These calculated values have been blurred a little, so none is exact

| Crystal | Space group | System | Method | Remark | Result |
|---|---|---|---|---|---|
| 4H-silicon carbide | P6_3mc | Mg–C defect pair (Mg_Si–C_i) | approximate DFT-HSE06 | Mg_Si–C_i can rearrange into a lower defect | complex binding energy (isolated defects minus complex) for (Mg_Si–C_i)^2- from Mg_Si^2- + C_i^0 1.34 eV |
| gallium(III) nitride | - | S–Sc defect pair (S_N–Sc_Ga) | approximate DFT-HSE06 | - | complex binding energy (isolated defects minus complex) for neutral pair from neutral constituents 0.04 eV |
| monoclinic HfO2 | P21/c | F on O's site next to Nb on Hf's site | approximate DFT-HSE06 | - | complex binding energy (isolated defects minus complex) for Fermi level at the host's own trapped hole's level -0.09 eV |
| aluminum nitride | - | Li-for-Al substitution (Li_Al) | approximate DFT-HSE06 | - | acceptor ionization energy (0/-) 1.36 eV |
| silicon | - | F–F defect pair (F_i–F_i) | approximate DFT-HSE06 | - | (2+/0) thermodynamic transition level above the valence band edge -0.4 eV |